These calculated values have been blurred a little, so none is exact

{"formula": "4H-SiC", "case": "nearest-neighbour pair of substitutional S on the C site and substitutional P on the C site", "xc": "approximate HSE06", "Fermi-level-dependent binding energy at the valence band's top [eV]": -1.18}
{"formula": "monoclinic HfO2", "case": "one N atom in place of a host O atom in the first coordination shell of interstitial Cu", "xc": "approximate HSE06", "remark": "N_O–Cu_i(+5) may not be converged", "+5/+4 level relative to the VBM [eV]": 0.81}
{"formula": "α-quartz SiO2", "case": "Ge in place of one Si atom paired with Ge in place of one Si atom", "xc": "approximate HSE06", "remark": "Ge_Si–Ge_Si(-2) has rearranged away from the named sites; some electrons of Ge_Si–Ge_Si(-2) may be the host's own; the host may rearrange around Ge_Si–Ge_Si(-2)", "E(0/-2) − E_VBM [eV]": 7.22}
{"formula": "θ-Al2O3", "sg": "C2/m", "case": "one Ga atom in place of a host Al atom paired with the Ga-on-Al substitution at nearest-neighbour distance", "xc": "approximate HSE06", "remark": "some electrons of Ga_Al–Ga_Al(-2) may be the host's own; the host may rearrange around Ga_Al–Ga_Al(-2)", "binding energy of the pair in charge state -2 [eV]": -0.33}
{"formula": "wurtzite AlN", "case": "S_N-Sc_Al pair", "xc": "approximate HSE06", "binding energy of the complex formed via S_N(+1) + Sc_Al(0) → S_N–Sc_Al(+1) [eV]": 0.16}
{"formula": "m-ZrO2", "case": "substitutional C on the O sublattice next to an Y_Zr substitution", "xc": "approximate HSE06", "binding energy of the pair in charge state +2 [eV]": 1.11}